ML-r2SCAN meta-GGA gives paired Fe-on-Ir and Ir-on-Fe antisites in CaFeIrSi<sub>2</sub> (I-4m2, No. 119) (charge: 0) a defect formation energy E<sub>form</sub> of a closely spaced antisite pair of 0.13 eV. ML-HSE06 + SOC gives the junction between Zn<sub>0.625</sub>Mg<sub>0.375</sub>O and GaN, pseudomorphic on GaN(0001) (remark: this method failed a lab check) a valence band offset (Mg<sub>0.375</sub>Zn<sub>0.625</sub>O relative to GaN) of -0.27 eV. ML-r2SCAN meta-GGA gives amorphous Ti53Si47 (remark: a learned potential made the glass; the modulus is about 15% above a fully relaxed glass's) a Young's modulus of elasticity of 159 GPa. ML-r2SCAN+rVV10 predicts that CsLi<sub>2</sub>TlHfO<sub>4</sub> (P-1, No. 2) has a shear modulus of 17.1 GPa. ML-r2SCAN meta-GGA gives MgTeO<sub>4</sub>·H<sub>2</sub>O (C2/c, No. 15) a clamped-ion dielectric permittivity ε(∞) of 3.00. ML-r2SCAN meta-GGA predicts that amorphous Si<sub>0.47</sub>Al<sub>0.43</sub>Sr<sub>0.1</sub>O<sub>1.69</sub> (remark: a learned potential made the glass) has an estimated E<sub>gap</sub> (incl. tail states) of 4.45 eV. ML-r2SCAN with HSE06 band edges predicts that O on F's site in BaZnGaF7 (P21/c) (remark: further charges may be stable) has a (+1/0) charge transition level above the VBM of 1.11 eV. ML-r2SCAN meta-GGA gives amorphous La<sub>0.85</sub>Sc<sub>0.15</sub>O<sub>1.5</sub> (remark: a learned potential made the glass) an ε<sub>s</sub> of 26.0. ML-r2SCAN meta-GGA predicts that BaWO4 (P21/m) has an estimated VBM–CBM gap of 3.66 eV. ML-r2SCAN+rVV10 gives the (0001) face of CaAlC (R-3m, No. 166) a work function Φ of 3.67 eV. an ML model of a dielectric-dependent hybrid + SOC predicts that the junction between Pb<sub>0.5</sub>Sr<sub>0.5</sub>SnO<sub>3</sub> and Pb<sub>0.5</sub>Ca<sub>0.5</sub>ZrO<sub>3</sub>, pseudomorphic on SrHf<sub>0.75</sub>Ti<sub>0.25</sub>O<sub>3</sub>(001) (remark: this method failed a lab check) has a conduction band offset (Ca<sub>0.5</sub>Pb<sub>0.5</sub>ZrO<sub>3</sub> relative to Sr<sub>0.5</sub>Pb<sub>0.5</sub>SnO<sub>3</sub>) of 1.67 eV. ML-r2SCAN+rVV10 predicts that Sr7Zr7TaSb3O28 (R-3) (remark: without LO-TO splitting) has a highest-frequency Γ mode without LO–TO splitting of 827 cm⁻¹. ML-HSE06 hybrid DFT predicts that a vacant P site in AlCa₂PSn (P2₁/m) (remark: further charges may be stable) has a (+1/0) charge transition level above the VBM of 0.48 eV. ML-r2SCAN+rVV10 predicts that Cu<sub>2</sub>MnHfS<sub>4</sub> (Cc, No. 9) has a B<sub>0</sub> of 78 GPa. ML-r2SCAN+rVV10 with HSE06 band edges gives the cubic ZnSe(110)/cubic RuSe<sub>2</sub>(100) interface a valence band offset (ZnSe relative to RuSe<sub>2</sub>) of -0.07 eV. ML-r2SCAN meta-GGA predicts that Nb<sub>3</sub>Ge<sub>5</sub> (C2, No. 5) has an estimated VBM–CBM gap of 0.00 eV.